Approximate values from a learned model (not calculations)

[ML-r²SCAN, quasi-harmonic to first order] Y2ThO3 (I4/mmm): r²SCAN orientation-averaged coefficient of linear thermal expansion at 300 K = 8.4 ×10⁻⁶ K⁻¹
[ML-r²SCAN] SrSnO3 (P-4), Sr and Sn on each other's sites, charge: 0: formation energy of a close antisite pair = 3.33 eV
[ML-r²SCAN] Mg2InAsN4 (I-4) (remark: without LO-TO splitting): top zone-centre optical mode = 747 cm⁻¹
[ML-r²SCAN with hybrid band edges] a-Si0.6Ba0.4O1.16N0.29/GaN stack (remark: a learned potential made the glass; this method failed a lab check): conduction band offset (Si0.6Ba0.4O1.16N0.29 relative to GaN) = 2.27 eV
[ML-r²SCAN+rVV10] C7H11MnBi2O4P (P21): electron effective mass = 2.61 m0
[an ML model of a dielectric-dependent hybrid + spin-orbit coupling] junction between NaSbO3 and CaSnxGe1−xO3 (x = 0.5), coherently strained to (001)-oriented PrScO3 (remark: this method failed a lab check): conduction band discontinuity ΔEc (positive if higher in CaSn0.5Ge0.5O3) = 1.35 eV
[ML-r²SCAN] GaP (001)–Nb3Ir interface: specific interfacial energy = 0.68 J/m2
[ML-r²SCAN] SrGd2Ag2Pb2F16 (C2/m): electron effective mass = 3.5 m0
[ML-r²SCAN+rVV10] melt-quenched amorphous As32Ge35Te33 (remark: a learned potential made the glass): formation energy E_f = 0.09 eV/atom
[ML-r²SCAN+rVV10] Li2NiOF2 (P4/nmm): predicted Eg = 2.18 eV
[ML-r²SCAN+U] ordered Mg0.5Zn0.5MoF5 (P-1): shear modulus of elasticity = 24.6 GPa
[ML-HSE] PbBi4Si5O18 (Pm), (100) face, from the bulk band edges: VBM depth below vacuum = 7.92 eV
[ML-r²SCAN] SrYMnIn (F-43m): predicted Eg = 0.00 eV
[ML-r²SCAN on a learned potential's paths] AmNbO4 (P2/c), O vacancy hopping, ion charge: -2, path: the easiest: migration barrier = 0.75 eV
[ML-r²SCAN] Mg3ScGa6Co12Si2 (P4/mmm): predicted Eg = 0.00 eV
[ML-r²SCAN] Ba2As6O11 (P-1), temperature: 300: Tr(κL)/3 of the isotopically pure material at 300 K (BTE, r2SCAN functional) = 0.96 W/(m K)